1. (001) Ba2CoN2 surface [I4/mmm], from the bulk band edges: ML-HSE06 VBM depth below vacuum 2.31 eV
2. Rb2K2RhO4 [C2/m], (31-2) surface, from the bulk band edges: ML-r2SCAN VBM depth below vacuum 2.96 eV